A fitted model's guesses for materials that may not exist

| crystal | theory | interfacial separation [angstrom] |
|---|---|---|
| Sn(100) on a C-terminated Ti3AlC(111) substrate | ML-r²SCAN+rVV10 | 1.75 |
| Al3Sc(111) on HfSiO4(100) (zircon structure) | ML-r²SCAN+rVV10 | 1.87 |
| Pt(001) on a CaTiO3(001) substrate | ML-r²SCAN+rVV10 | 1.96 |
| W(110) on a Pd-terminated PdCoO2(0001) substrate | ML-r²SCAN+rVV10 | 2.21 |
| Pb(001) on a ZnO(11−20) substrate | ML-r²SCAN+rVV10 | 2.40 |
| Ag(001) on TaSi2(0001) (C40 structure) | ML-r²SCAN+rVV10 | 2.24 |
| CuPd(110) on a Ta2C(0001) substrate | ML-r²SCAN+rVV10 | 2.18 |
| Ca(111) on a LiNbO3(11−20) substrate | ML-r²SCAN+rVV10 | 0.99 |
| CuZn(110) on a N-terminated Ti3AlN(111) substrate | ML-r²SCAN+rVV10 | 1.38 |
| Rh(001) on a PtSi(011) substrate | ML-r²SCAN+rVV10 | 1.51 |
| Ce(111) on an YTaO4(010) substrate | ML-r²SCAN+rVV10 | 1.88 |
| Pt(001) on CoSi2(111) (fluorite structure) | ML-r²SCAN+rVV10 | 1.61 |
| Pt3Sn(111) on a Ti-terminated Ti2SnC(0001) substrate | ML-r²SCAN+rVV10 | 2.23 |
| CuZn(110) on a LaOBr(001) substrate | ML-r²SCAN+rVV10 | 3.33 |
| Ba(110) on ThO2(111) (fluorite structure) | ML-r²SCAN+rVV10 | 2.62 |
| W(110) on a rutile-structured GeO2(100) substrate | ML-r²SCAN+rVV10 | 1.33 |
| Au(111) on NiSi(011) (MnP structure) | ML-r²SCAN+rVV10 | 1.76 |
| TiN(001) on a CaWO4(112) substrate | ML-r²SCAN+rVV10 | 1.82 |
| CuAu(101) on HfO2(−111) (baddeleyite structure) | ML-r²SCAN+rVV10 | 1.85 |
| Ba(110) on a MgO(110) substrate | ML-r²SCAN+rVV10 | 2.28 |
| TiAl(101) on a WSi2(101) substrate | ML-r²SCAN+rVV10 | 1.92 |
| Pd(111) on a RuB2(110) substrate | ML-r²SCAN+rVV10 | 1.79 |
| Ru(0001) on Ni2B(101) (CuAl2 structure) | ML-r²SCAN+rVV10 | 1.78 |
| Sb(0001) on Hf-ended SrHfO3(101) (orthorhombic perovskite structure) | ML-r²SCAN+rVV10 | 2.68 |